Calculated results with some random noise added

hexagonal GaN, complex of a B atom occupying a Ga site and a C_N substitution / approximate HSE06 / 0/-1 thermodynamic level (from VBM) 1.37 eV
Hf0.5Zr0.5O2 in hafnia's polar orthorhombic form, with Hf and Zr in alternate (001) planes, F on O's site next to Ti on Hf's site / approximate HSE06 / 0/-1 charge-state transition energy above the VBM 5.39 eV
polar orthorhombic HfO2, Ti_Hf-Zr_Hf complex / approximate HSE06 / 0/-1 ionization level above the VBM 3.55 eV